ML-HSE06 + SOC predicts that Al0.0625Ga0.9375As/Zn0.0625Mg0.9375S0.6875Te0.3125 on GaAs(001) (remark: this method failed a lab check) has a hole barrier from Al0.0625Ga0.9375As into Zn0.0625Mg0.9375S0.6875Te0.3125 of 0.89 eV.

ML-HSE06 + SOC predicts that the junction between In0.375Ga0.625As and Ge grown on GaAs(001) (remark: this method failed a lab check) has a hole barrier from In0.375Ga0.625As into Ge of -0.39 eV.

ML-HSE06 + SOC gives the junction between In0.3125Al0.6875As and Hg0.375Cd0.625S grown on GaAs(001) (remark: this method failed a lab check) a hole barrier from In0.3125Al0.6875As into Hg0.375Cd0.625S of 0.78 eV.

ML-HSE06 + SOC gives Ge/In0.25Al0.6875Ga0.0625P on GaAs(001) (remark: this method failed a lab check) a hole barrier from Ge into In0.25Al0.6875Ga0.0625P of 1.39 eV.

ML-HSE06 + SOC predicts that the junction between AlAs0.0625Sb0.9375 and Al0.375Ga0.625As0.9375Sb0.0625 grown on GaAs0.8125P0.1875(001) (remark: this method failed a lab check) has a hole barrier from AlAs0.0625Sb0.9375 into Al0.375Ga0.625As0.9375Sb0.0625 of 0.77 eV.

ML-HSE06 + SOC predicts that In0.25Ga0.75N/Mg0.375Zn0.625O on GaN(0001) (remark: this method failed a lab check) has a hole barrier from In0.25Ga0.75N into Mg0.375Zn0.625O of 0.52 eV.

ML-HSE06 + SOC gives ZnO/Al0.375Ga0.625N on In0.125Al0.875N(0001) (remark: this method failed a lab check) a hole barrier from ZnO into Al0.375Ga0.625N of 0.39 eV.

ML-HSE06 + SOC gives In0.3125Al0.6875P/In0.8125Ga0.1875P on AlP0.9375Sb0.0625(001) (remark: this method failed a lab check) a hole barrier from In0.3125Al0.6875P into In0.8125Ga0.1875P of -0.53 eV.